These calculated values have been blurred a little, so none is exact.

The approximate r²SCAN value of the transition level (3+/+) above E_v for the Li-C pair (Li_Ga–C_N) in GaN (remark: C_N–Li_Ga(+3) can rearrange into a lower defect; C_N–Li_Ga can rearrange into a lower defect) is about 1.50 eV.
Entry for the Ga-C pair (Ga_Si–C_Si) in quartz (SiO2) (P3_221): approximate r²SCAN acceptor level (0/−) above E_v = 1.23 eV.
In the case of the H-vacancy pair (H_i–V_Hf) in baddeleyite-type HfO2, the transition level (−/3−) above E_v from approximate r²SCAN is about 1.42 eV.
Entry for the Ti-C pair (Ti_Al–C_O) in α-Al2O3 (R-3c) (remark: C_O–Ti_Al(+5) may not be converged; C_O–Ti_Al(+4) may not be converged): approximate r²SCAN transition level (5+/4+) above E_v = about 0.2 eV.
The approximate HSE06 donor level (+/0) above E_v for the vacancy-Y pair (V_O–Y_Al) in alpha-Al2O3 (R-3c) is 4.1 eV.
For the double donor level (2+/+) above E_v of the Ti-Ca pair (Ti_Al–Ca_Al) in sapphire (Al2O3), approximate HSE06 yields about 0.2 eV.
Approximate HSE06 puts the double acceptor level (−/2−) above E_v for the N-Al pair (N_O–Al_Si) in sinoite (Si2N2O) at 3.21 eV.
The double acceptor level (−/2−) above E_v obtained with approximate PBE0 for the W-Lu pair (W_Hf–Lu_Hf) in monoclinic HfO2 (P2_1/c) is about 5.5 eV.
For the acceptor level (0/−) above E_v for the Ta-Sc pair (Ta_Hf–Sc_Hf) in HfO2 (Pca2_1), the approximate r²SCAN value is 4.0 eV.
Approximate HSE06 triple acceptor level (2−/3−) above E_v for an Al vacancy (V_Al) in AlN (remark: v_Al can rearrange into a lower defect): 2.77 eV.
According to approximate r²SCAN, the transition level (8+/7+) above E_v for the Cu-S pair (Cu_i–S_O) in monoclinic HfO2 (P2_1/c) (remark: the host may rearrange around S_O–Cu_i(+8); S_O–Cu_i(+8) may not be converged; S_O–Cu_i(+7) may not be converged; the host may rearrange around S_O–Cu_i(+7); a level of S_O–Cu_i may be missing) equals about 0.23 eV.
Evaluating the transition level (+/−) above E_v for the vacancy-Ge pair (V_O–Ge_Ga) in β-Ga2O3 (remark: at or just beyond a band edge in HSE06) with approximate r²SCAN gives 2.96 eV.
Approximate HSE06 puts the acceptor level (0/−) above E_v for B vacancy in BN (F-43m) at 2.8 eV.
Modelling the H-La pair (H_i–La_Ca) in fluorite CaF2 (remark: the host may rearrange around La_Ca–H_i(-1); the host may rearrange around La_Ca–H_i(-2)) with approximate PBE0, one finds that the double acceptor level (−/2−) above E_v is about 9.82 eV.
For the H-Ti pair (H_i–Ti_Al) in AlN, approximate r²SCAN gives the transition level (2+/0) above E_v as about 1.51 eV.
The approximate r²SCAN value of the transition level (5+/4+) above E_v for N on O's site next to a vacancy of O in cubic Y2O3 (Ia-3) (remark: N_O–v_O(+5) may not be converged) is about -0.53 eV.
If you need the transition level (0/2−) above E_v for the Mg-Ge pair (Mg_Al–Ge_Al) in corundum (Al2O3), approximate PBE0 gives about 6.26 eV.
For the acceptor level (0/−) above E_v for interstitial H (H_i) in BN (F-43m), the approximate HSE06 value is 3.2 eV.
